Surrogate-model predictions

## crystalline InGaZnO4, with Ga and Zn ordered in rows, nearest-neighbour pair of Mg substituting for In and a single F atom replacing O
ML-HSE06 results
binding energy (positive if they attract) (Fermi level at mid-gap): 0.62 eV

## diamond cubic Si in Fd-3m, interstitial iron paired with a nitrogen atom at an interstitial site
ML-HSE06 results
binding energy with pair and constituents neutral: 1.46 eV

## α-Al2O3, one Ba atom in place of a host Al atom paired with the H interstitial at nearest-neighbour distance
estimated HSE06 results
remark: shallow levels aren't counted
charge transition level (+1/0) below the conduction band minimum: 6.95 eV

## wurtzite GaN, Si_N-Cu_i pair
ML-HSE06 results
reaction energy gain for Si_N(+1) + Cu_i(+1) → Si_N–Cu_i(+2): 0.41 eV

## InP, Al_i with charge +3, zinc-blende
surrogate r2SCAN results
diffusion barrier: 1.46 eV

## β-Ga2O3 in C2/m, iodine atom occupying an oxygen site paired with an extra, interstitial nickel atom
ML-estimated HSE06 results
neutral complex dissociation energy: 0.19 eV

## wurtzite BeO, nearest-neighbor pair of a Li atom at an interstitial site and Na substituting for Be
ML-predicted HSE06 results
pair binding energy at total charge +1: 0.45 eV

## C in Fd-3m, complex of interstitial Cu and an extra, interstitial H atom
ML-predicted HSE06 results
remark: shallow levels aren't counted
transition level for +1/0 relative to the VBM: 1.55 eV